Estimates for ideal, clean interfaces

R-3m Y2C(10-14) on Im-3m W(110)
functional: ML-predicted r2SCAN+rVV10
work of separation: 2.9 J/m²

film of cubic TaN(100) on Mg₂Si(110)
functional: ML-predicted r2SCAN+rVV10
remark: this method failed a lab check: work of separation
work of separation: 1.5 J/m²

Pm-3m TbZn(110) on P21/m MoTe2(001)
functional: ML-predicted r2SCAN+rVV10
work of separation: 1.5 J/m²

film of Ir₃Si(101) on CdTe(111)B
functional: ML-predicted r2SCAN+rVV10
remark: this method failed a lab check: work of separation
work of separation: 1.8 J/m²